| crystal | space group | case | theory | ionization potential [eV] |
|---|---|---|---|---|
| Cu2Al2SeS3(101) | C2 | from the bulk band edges | ML-r2SCAN meta-GGA | 5.50 |
| Zn3BeSe4(100) | P-43m | from the bulk band edges | ML-HSE06 hybrid DFT | 5.88 |
| SrIn2Se4(112) | Cccm | from the bulk band edges | ML-r2SCAN+rVV10 | 6.05 |
| C8H10Cl2BN4O2(110) | C2/c | from the bulk band edges | ML-r2SCAN+rVV10 | 6.00 |